Values estimated by a neural network for materials that may not exist (not calculations).

ML-r²SCAN gives Fe7Co24S [Pm-3m] a ferromagnetic stabilization energy relative to the lowest competing magnetic order of 105 meV per magnetic atom.
ML-r²SCAN predicts that CaMnCdP2 [P2_1/c] has a ferromagnetic stabilization energy relative to the lowest competing magnetic order of -311 meV per magnetic atom.